Machine-learning estimates, not calculations

Within surrogate HSE06 hybrid DFT, a defect pair of a Ni interstitial defect and a H interstitial defect in monoclinic HfO2 (remark: shallow levels aren't counted) is found to have a charge-state transition level (2+/1+) referenced to the VBM of 2.87 eV.